Estimated by a model fitted to DFT

## TaO$_{2}$(110) (P4$_{2}$/mnm)/CoPt(001) (P4/mmm)
ML-predicted r²SCAN+rVV10 results
work of separation per unit area: 2.5 J m⁻²

## MoN(10$\bar{1}$1) with a Ca(001) overlayer
ML-predicted r²SCAN+rVV10 results
remark: this method has passed no lab check, and failed one on pairs that react
interface separation energy: 2.7 J m⁻²

## Pd$_{3}$Sn(110) (Pm$\bar{3}$m)/NdCd(110) (Pm$\bar{3}$m)
ML-predicted r²SCAN+rVV10 results
work of separation per unit area: 3.5 J m⁻²

## graphite-structured C(0001) with a Be(0001) overlayer
ML-predicted r²SCAN+rVV10 results
remark: this method failed its lab check
interface separation energy: 0.3 J m⁻²